| Formula | Space group | Case | Method | Formation energy E_f [eV] |
|---|---|---|---|---|
| OPrSe2Y | P2/m | neutral vacant Se site, μ_Se at the Se-rich limit | ML-r2SCAN | 4.12 |
| MgCaPtGa | F-43m | neutral Ga vacancy, Ga-rich | ML-r2SCAN | 0.59 |
| Fe2H3O9V3 | P6_3/m | neutral vacant H site, μ_H at the H-rich limit | ML-r2SCAN+U | 1.77 |
| LiMg3S3 | R3m | neutral vacant Mg site, μ_Mg at the Mg-rich limit | ML-r2SCAN | 0.37 |
| CrNi2Rh5 | I4/mmm | neutral vacant Ni site, μ_Ni at the Ni-rich limit | ML-PBEsol | 1.80 |
| zircon-type O4SiTi | - | neutral vacant O site, μ_O at the O-rich limit | ML-r2SCAN | 5.21 |
| K7Ba5Cu7O12 | P-1 | neutral O vacancy, O-rich | ML-r2SCAN+U | 4.27 |
| BeCa2N2 | I4/mmm | neutral vacant N site, μ_N at the N-rich limit | ML-r2SCAN+rVV10 | 3.46 |
| BiCuOS | P4/nmm | neutral vacant S site, μ_S at the S-rich limit | ML-r2SCAN | 2.36 |
| CuCoTe4 | C2/m | neutral Co vacancy, Co-rich | ML-r2SCAN | 1.25 |
| As2Te3 | R-3c | neutral vacant As site, μ_As at the As-rich limit | ML-r2SCAN | 0.48 |
| CuO6P2 | C2/m | neutral vacant Cu site, μ_Cu at the Cu-rich limit | ML-r2SCAN | 4.59 |
| BaNi2S4 | P2_1/m | neutral vacant S site, μ_S at the S-rich limit | ML-r2SCAN+rVV10 | 1.20 |
| LuYCu2O4 | R3m | neutral O vacancy, O-rich | ML-r2SCAN | 5.19 |
| AlOs3Tc4 | Pmm2 | neutral vacant Al site, μ_Al at the Al-rich limit | ML-r2SCAN | 3.23 |
| CaHfO2 | R-3m | neutral vacant O site, μ_O at the O-rich limit | ML-r2SCAN | 6.51 |
| GaSn2 | I4/mmm | neutral vacant Ga site, μ_Ga at the Ga-rich limit | ML-r2SCAN | 0.34 |
| Al2BaSi2 | P-3m1 | neutral vacant Ba site, μ_Ba at the Ba-rich limit | ML-r2SCAN | 3.45 |
| Ca2Ga4LaSi4 | Immm | neutral vacant Si site, μ_Si at the Si-rich limit | ML-r2SCAN | 0.37 |
| BaMn2O11Ru4 | C2/c | neutral vacant O site, μ_O at the O-rich limit | ML-r2SCAN | 3.41 |
| Rh4Ti | R-3m | neutral vacant Ti site, μ_Ti at the Ti-rich limit | ML-r2SCAN | 4.16 |
| Ge2PdS4 | P21/c | neutral S vacancy, S-rich | ML-r2SCAN+rVV10 | 1.59 |
| ordered CoTe0.25Se0.75 | P-43m | neutral vacant Te site, μ_Te at the Te-rich limit | ML-r2SCAN+rVV10 | 2.97 |
| CdGa2S4 | I-4 | neutral vacant Ga site, μ_Ga at the Ga-rich limit | ML-r2SCAN | 5.10 |
| RhAg2Zn3 | Cmmm | neutral Zn vacancy, Zn-rich | ML-r2SCAN | 1.04 |
| InPt2Sn4 | R-3m | neutral vacant Sn site, μ_Sn at the Sn-rich limit | ML-r2SCAN+rVV10 | 0.89 |
| Be27PoS26 | R3m | neutral vacant Po site, μ_Po at the Po-rich limit | ML-r2SCAN | 1.69 |
| MgMn4S6 | P-1 | neutral Mg vacancy, Mg-rich | ML-r2SCANh | 3.99 |
| ordered Ba0.4Ca0.6Sn3O4 | Cmme | neutral vacant O site, μ_O at the O-rich limit | ML-r2SCAN+rVV10 | 3.76 |
| CaMgO2Se2Sr2 | P3m1 | neutral vacant O site, μ_O at the O-rich limit | ML-r2SCAN | 6.12 |
| AuCu2Ni2Sn | I4/m | neutral vacant Ni site, μ_Ni at the Ni-rich limit | ML-r2SCAN | 0.46 |
| ordered Zr0.8Ti0.2N | C2/m | neutral vacant Zr site, μ_Zr at the Zr-rich limit | ML-r2SCAN | 2.37 |